1. InMo(PO4)3 in Pnnm, at 300 K: ML-r2SCAN thermal diffusivity of the lattice 0.75 mm²/s